Estimated by a model fitted to DFT

compound, theory, remark, work of separation [J/m²]
hexagonal WN (10-10)/rhombohedral NaInS2 (10-11), ML-estimated r2SCAN+rVV10, this method failed a lab check: work of separation, 0.34
hexagonal SrPd5 (11-21)/H-phase Ti2AlN (0001), ML-estimated r2SCAN+rVV10, -, 4.52
Fm-3m Fe3Al(100) on Pm-3m RbGeI3(100), ML-estimated r2SCAN+rVV10, this method failed a lab check: work of separation, 1.19
hexagonal Be (0001)/trigonal TiTe2 (0001), ML-estimated r2SCAN+rVV10, -, 0.43
cubic CdTe (110)/hexagonal WSe2 (0001), ML-estimated r2SCAN+rVV10, -, 0.21
face-centered cubic Pb (100)/monoclinic InTaO4 (110), ML-estimated r2SCAN+rVV10, this method failed a lab check: work of separation, 0.74
orthorhombic SrSi6N8 (100)/orthorhombic Si2N2O (010), ML-estimated r2SCAN+rVV10, -, 5.1
Pnma Cr3C(001) on P63/mmc Re(0001), ML-estimated r2SCAN+rVV10, -, 6.05
Pm-3m HfRu(100) on Im-3m Fe(110), ML-estimated r2SCAN+rVV10, -, 4.36
Fm-3m PaAs(100) on R3m InSe(0001), ML-estimated r2SCAN+rVV10, this method failed a lab check: work of separation, 0.57
tetragonal Nb5Ge3 (110)/orthorhombic MgTi2O5 (001), ML-estimated r2SCAN+rVV10, this method failed a lab check: work of separation, 1.96
F-43m ZnSe(110) on P-3m1 SrMg2N2(0001), ML-estimated r2SCAN+rVV10, -, 0.59
β-Co (110)/orthorhombic Mo2C (010), ML-estimated r2SCAN+rVV10, -, 4.11
Sc(0001) on Y-ended YB2(11−21) (aluminium diboride structure), ML-estimated r2SCAN+rVV10, "this method has passed no lab check, and failed one on pairs that react", 2.07
tetragonal SrNb4O6 (001)/α-Ta (110), ML-estimated r2SCAN+rVV10, -, 2.19
I4/mmm In(110) on Fd-3m MgCu2(110), ML-estimated r2SCAN+rVV10, -, 2.13
SnO2 (101) with a Cd (0001) overlayer, ML-estimated r2SCAN+rVV10, this method failed a lab check: a work of adhesion's change between two substrates, 1.15
F-43m ZnTe(100) on I-42d CdSiAs2(101), ML-estimated r2SCAN+rVV10, -, 0.52
Fm-3m NbN(100) on Fm-3m Au(100), ML-estimated r2SCAN+rVV10, -, 1.74
cubic LaSe (100)/SiO2 (001) [I-42d], ML-estimated r2SCAN+rVV10, this method failed a lab check: work of separation, 1.83
orthorhombic V3B4 (001)/rhombohedral Bi (01-12), ML-estimated r2SCAN+rVV10, -, 2.76
monoclinic MoO2 (10-1)/orthorhombic CaAg (001), ML-estimated r2SCAN+rVV10, -, 1.81
orthorhombic GeS (100)/defect chalcopyrite ZnAl2Te4 (100), ML-estimated r2SCAN+rVV10, -, 0.22
orthorhombic Ag3Sn (001)/B2 NdCd (100), ML-estimated r2SCAN+rVV10, -, 2.23